Estimated by a model fitted to DFT

monoclinic HfO2 (P21/c), S_O-Na_i pair by ML-predicted HSE06 (remark: shallow levels aren't counted) -> thermodynamic charge transition level (+1/0) from the valence band 5.3 eV
4H-SiC, Sb on the C sublattice in the first coordination shell of the La_C substitutional defect by surrogate HSE06 (remark: shallow levels aren't counted) -> energy of the +3/+2 transition above the valence band top 0.47 eV
2H-AlN, single Mn atom replacing Al directly beside K on the Al sublattice by ML-estimated HSE06 (remark: shallow levels aren't counted) -> ε(-2/-3) − E_V 3.79 eV
silicon, F_Si-Se_Si complex by surrogate HSE06 (remark: shallow levels aren't counted) -> location of ε(+1/0) above the valence band edge 0.9 eV
wurtzite GaN, nearest-neighbour pair of Fe occupying one Ga site and the Cr_i defect by estimated HSE06 (remark: shallow levels aren't counted) -> transition level above valence band (+3/+2) 0.42 eV